## film of Mo(110) on bixbyite-structured In2O3(110)
ML-r²SCAN+rVV10 with HSE06 band edges results
electron barrier height: -0.58 eV

## film of Tl(0001) on TeO2(101)
ML-r²SCAN+rVV10 with HSE06 band edges results
electron barrier height: 1.29 eV

## film of CoAl(110) on YOF(0001)
ML-r²SCAN+rVV10 with HSE06 band edges results
electron barrier height: 2.96 eV

## film of Fe(110) on baddeleyite-structured ZrO2(−111)
ML-r²SCAN+rVV10 with HSE06 band edges results
electron barrier height: 1.45 eV

## film of TiN(001) on LiCl(110)
ML-r²SCAN+rVV10 with HSE06 band edges results
electron barrier height: 2.65 eV

## film of Pd(001) on SnO2(100)
ML-r²SCAN+rVV10 with HSE06 band edges results
electron barrier height: 0.02 eV

## Pt(001) on MgO(001) (rock salt structure)
ML-r²SCAN+rVV10 with HSE06 band edges results
electron barrier height: 4.21 eV

## film of Sb(0001) on AlF3(11−20)
ML-r²SCAN+rVV10 with HSE06 band edges results
electron barrier height: 1.61 eV